Estimates for ideal, clean interfaces

[surrogate r²SCAN+rVV10] Mg(0001) on GeO2(0001) (quartz structure) (remark: this method failed a lab check: a work of adhesion's change between two substrates): work of separation W_sep = 0.4 J/m2
[surrogate r²SCAN+rVV10] Mo2GaC(10-12)/Ti(10-10) stack: work of separation W_sep = 5.59 J/m2
[surrogate r²SCAN+rVV10] NbC(100)/Cu3NbSe4(100) stack (remark: this method failed a lab check: work of separation): work of separation W_sep = 1.02 J/m2
[surrogate r²SCAN+rVV10] ZrCoBi(110)/Si2CN4(100) stack: work of separation W_sep = 1.44 J/m2
[surrogate r²SCAN+rVV10] R3m NiS(02-21) on Im-3m Nb(100): work of separation W_sep = 4.01 J/m2
[surrogate r²SCAN+rVV10] V(110) on ZrO2-ended BaZrO3(001) (cubic perovskite structure) (remark: this method failed a lab check: a work of adhesion's change between two substrates): work of separation W_sep = 1.95 J/m2
[surrogate r²SCAN+rVV10] Au(111) in contact with thortveitite-type Y2Si2O7(111) (remark: this method failed a lab check: a work of adhesion's change between two substrates): work of separation W_sep = 0.65 J/m2
[surrogate r²SCAN+rVV10] Cs2SnCl6(110)/GaSb(110) stack: work of separation W_sep = 0.22 J/m2
[surrogate r²SCAN+rVV10] TaO2(100)/Ba2ZnO3(001) stack (remark: this method failed a lab check: work of separation): work of separation W_sep = 1.81 J/m2
[surrogate r²SCAN+rVV10] Ir(001) in contact with TaN(110) (rock salt type) (remark: this method has passed no lab check, and failed one on pairs that react): work of separation W_sep = 4.78 J/m2
[surrogate r²SCAN+rVV10] TiTc(110)/MgO(100) stack (remark: this method failed a lab check: work of separation): work of separation W_sep = 0.87 J/m2
[surrogate r²SCAN+rVV10] Pm-3m PrB6(111) on P63/mmc Ti2AlN(0001): work of separation W_sep = 4.06 J/m2
[surrogate r²SCAN+rVV10] P4/mmm PdHg(111) on I4/mmm Bi2O2Se(103) (remark: this method failed a lab check: work of separation): work of separation W_sep = 1.12 J/m2
[surrogate r²SCAN+rVV10] LuPd(100)/TbN(100) stack (remark: this method failed a lab check: work of separation): work of separation W_sep = 2.68 J/m2
[surrogate r²SCAN+rVV10] CdZnTe2(112) [zincblende (110)]/tetragonal GeO2(110) stack: work of separation W_sep = 0.78 J/m2
[surrogate r²SCAN+rVV10] β-Co(110)/ZnSiAs2(110) stack (remark: this method failed a lab check: work of separation): work of separation W_sep = 2.52 J/m2